Machine-learning estimates, not calculations

Compound; System; Functional; Result
ZnTe; Mo_Zn–V_Zn complex carrying total charge +2, zinc-blende; ML-predicted HSE06; migration barrier 1.78 eV
zinc-blende CdTe; Sn on Cd moving with a neighbouring V_Cd carrying total charge 0; ML-predicted r2SCAN; rate-limiting migration barrier 1.77 eV
fcc Rh; Nb on the Rh site paired with a Rh vacancy; ML-estimated r2SCAN; rate-limiting migration barrier 1.82 eV
Y2O3; Sr in interstitial configuration with charge +2, bixbyite; estimated r2SCAN; migration energy 1.77 eV
BeO; vacancy-assisted As on Be sites (with V_Be) with charge -1, wurtzite; ML-estimated r2SCAN; long-range migration barrier 2.36 eV
ZrO2; interstitial Cd atom carrying total charge +2, monoclinic; ML-r2SCAN; activation energy for migration 2.38 eV
3C-SiC; Fe(i) with charge +3; ML-predicted HSE06; energy barrier for diffusion (excluding formation) 2.95 eV
CaF2; vacancy-mediated Br_F (V_F partner) in charge state +1, fluorite-type; ML-HSE06; migration enthalpy 1.85 eV
GaAs; As-site I with an adjacent As vacancy with charge +1, zinc-blende; ML-predicted r2SCAN; energy barrier for diffusion (excluding formation) 2.9 eV
TiO2; interstitial Cr atoms carrying total charge +1, anatase; ML-HSE06; migration energy 1.01 eV